1. Bi2OS2 (001) on LuNbO4 (010): ML-r2SCAN+rVV10 with HSE06 band edges ΔEv (Bi2OS2 relative to LuNbO4) 2.88 eV
2. triclinic Zr5ThGe2O16 in P-1, #2, carriers: electrons: ML-HSE06 with spin-orbit coupling where it matters average electron effective mass 3.1 mₑ
3. orthorhombic Sc3PN in Cmcm, #63: ML-r2SCAN predicted E_gap 0.00 eV
4. Sc(0001) on WB(110) (α-MoB structure): ML-r2SCAN+rVV10 (remark: this method failed a lab check) separation work 4.09 J/m^2
5. cubic Ta2Pb2O7(2 1 1) surface in Fd-3m, #227: ML-r2SCAN surface energy per unit area 0.79 J/m^2
6. La0.6Si0.33Al0.07O1.665 glass: ML-r2SCAN (remark: a learned potential made the glass) predicted bandgap with tail states 4.39 eV
7. monoclinic Sn2Cd3Ni6(1 0 -1) surface in C2/m, #12: ML-r2SCAN work function 4.28 eV
8. SrSiO3 (11-1) on Ba2BiSbO6 (10-14): ML-r2SCAN+rVV10 with HSE06 band edges ΔEv (SrSiO3 relative to Ba2BiSbO6) -2.46 eV
9. monoclinic AlAg11Ba in C2/m, #12: ML-r2SCAN plasma frequency ωp 4.77 eV
10. monoclinic CuLiCO3 in P21/c, #14, zinc incorporated on the lithium sublattice (Zn_Li), growth conditions most conducive to defect formation: ML-r2SCAN with HSE06 band edges (remark: further charges may be stable) E_form (EF at midgap) 2.19 eV
11. orthorhombic VTiSiC in Pca21, #29: ML-r2SCAN shear modulus G 127 GPa
12. monolayer MoSe2 in contact with AuIn2 (111): ML-r2SCAN+rVV10 with HSE06 band edges (remark: this method failed a lab check) barrier height ΦBn 0.61 eV
13. tetragonal Ni3FeTi8 in P4/mmm, #123: ML-r2SCAN shear modulus G 67 GPa
14. trigonal MoLu2O6 in P321, #150, migration of the oxygen vacancy, ion charge: -2, path: the easiest: ML-HSE06 on a learned potential's paths Em 0.72 eV
15. monoclinic V2PtAg2SrO8 in C2/c, #15: ML-r2SCAN+U and HSE06 static relative permittivity 10.5
16. Hf (10-11)/cubic CuI (110) interface: ML-r2SCAN+rVV10 with HSE06 band edges (remark: this method failed a lab check) barrier height ΦBn 1.19 eV
17. amorphous Ni64Mg31Y5 oxide: an ML model of a learned potential mass density 3.78 g/cm³
18. Au, dilute Ta impurity: ML-r2SCAN impurity solution energy relative to its pure element 0.41 eV
19. rhombohedral W4Pt3Ir2Al3Hf6Ba6 in R3, #146: ML-r2SCAN plasma frequency ωp 1.99 eV
20. orthorhombic RuPtO4 in Imma, #74: ML-r2SCAN, quasi-harmonic to first order mean linear thermal expansion coefficient at 300 K from r2SCAN 4.0 ppm/°C
21. AlAs0.6875Sb0.3125/In0.5Al0.5As on GaAs(001): ML-HSE06+SOC (remark: this method failed a lab check) ΔEc (In0.5Al0.5As relative to AlAs0.6875Sb0.3125) 0.04 eV
22. As29Ge9Si5Te57 glass: ML-r2SCAN with HSE06's shift (remark: a learned potential made the glass; this method failed a lab check) predicted optical band gap (Tauc) 0.74 eV
23. Co78Fe11Sc11 glass: ML-r2SCAN (remark: a learned potential made the glass; the modulus is about 15% above a fully relaxed glass's) tensile modulus 136 GPa
24. Dy4TiSiS3O7 in R3m, (01-12) surface: ML-r2SCAN surface energy per unit area 0.96 J/m^2
25. tetragonal ordered Hg0.4Cd0.6Se0.2S0.8 in I-4m2, #119, migration of the cadmium vacancy, ion charge: 2, path: the easiest: ML-r2SCAN+rVV10 on a learned potential's paths Em 0.79 eV
26. CuAl on an InP (100) substrate: ML-r2SCAN with HSE06 band edges (remark: this method failed a lab check) barrier height ΦBn 0.26 eV
27. tetragonal Pd2Ba9W in P4/mmm, #123: ML-r2SCAN predicted E_gap 0.00 eV
28. interface of AlAs0.5625P0.4375 with Al0.125Ga0.875As0.125P0.875 on a (110) Ge substrate: ML-HSE06+SOC (remark: this method failed a lab check) ΔEv (AlAs0.5625P0.4375 relative to Al0.125Ga0.875As0.125P0.875) -0.37 eV
29. CaCrO4 (100) on YScO3 (001): ML-r2SCAN+rVV10 with HSE06 band edges ΔEv (CaCrO4 relative to YScO3) -1.73 eV
30. orthorhombic Pt5RhNi6 in Immm, #71: ML-r2SCAN bulk modulus B 229 GPa
31. interface of In0.6875Ga0.3125As with Hg0.4375Mg0.5625S0.1875Se0.8125 on a (001) InP substrate: ML-HSE06+SOC (remark: this method failed a lab check) ΔEv (In0.6875Ga0.3125As relative to Hg0.4375Mg0.5625S0.1875Se0.8125) 0.96 eV
32. Mo3Ge (100)/Cs2HgO2 (110) interface, coincidence cell 2: ML-r2SCAN+rVV10 with HSE06 band edges (remark: this method failed a lab check) barrier height ΦBn 0.66 eV